# Output of a DFT surrogate for possibly hypothetical materials

We ran an ML model of a dielectric-dependent hybrid+SOC on the Ba0.5Sr0.5TiO3/LaScO3 heterojunction, pseudomorphic on SrZrO3(001) (remark: this method failed a lab check) and found that its valence band offset E_v(Ba0.5Sr0.5TiO3) − E_v(LaScO3) is 0.5 eV.
When Ag2NiZr2Se6 [P-31m] is calculated with ML-DFT-r2SCAN, the predicted band gap E_g is 0.6 eV.
We ran ML-DFT-r2SCAN on the Ca-La-In compound CaLaIn6 [#187] and found that its shear modulus G is 19 GPa.
We ran ML-DFT-r2SCAN on amorphous Si0.55Y0.45O1.1N0.45 (remark: a learned potential made the glass) and found that its static dielectric constant is 12.
When rubidium gadolinium oxide (RbGdO2) [#166] is calculated with ML-DFT-r2SCAN (remark: without LO-TO splitting), the highest optical phonon frequency at Γ is 458 cm-1.
When a cubic Nb (111) contact to cubic Mg2GeO4 (110), fit 2 is calculated with ML-r2SCAN+rVV10 with HSE06 band edges (remark: this method failed a lab check), the electron barrier height is 1.2 eV.
When ErYSeO6 [#149] is calculated with ML-r2SCAN+rVV10, the electron effective mass is 0.6 mₑ.
We ran ML-r2SCAN with HSE06's shift on amorphous Mg60Ti16Ge14Nb10 oxide (remark: a learned potential made the glass; this method failed a lab check) and found that its predicted Tauc band gap is 4.5 eV.
We ran ML-DFT-r2SCAN on the Y-Al-Ag-Au compound Y9Al3Ag5Au3 [#38] and found that its Drude plasma frequency is 2.5 eV.
We ran ML-DFT-HSE06 on silver titanium fluoride (Ag3TiF9) [#9] and found that its predicted band gap E_g is 1.2 eV.
We ran ML-r2SCAN+rVV10 on Ag5Te2Se2 [#12] and found that its Drude plasma frequency is 2.5 eV.
When a (11-21) slab of Ba-Ir-Ga compound BaIr3Ga2 [#191] is calculated with ML-DFT-r2SCAN, the surface energy is 1.3 J m-2.
We ran ML-r2SCAN+rVV10 with HSE06 band edges on the Pb-terminated PbTiO3 (100) (tetragonal perovskite structure)–Al (111) interface and found that its electron barrier height is 0.8 eV.
We ran an ML model of the study of adsorption in HSE06 (starting from r2SCAN's structures) on a (10-10) slab of titanium manganese germanide (Ti6MnGe2) [#189] and found that its E_ads(O) from HSE06 is -3.6 eV.
When C30H38N6O2 [P-1] is calculated with ML-r2SCAN+rVV10, the compression modulus is 13 GPa.
When amorphous Si42Al41Ta17 oxynitride with 37% N is calculated with ML-DFT-HSE06 (remark: a learned potential made the glass), the predicted band gap including tail states is 3.7 eV.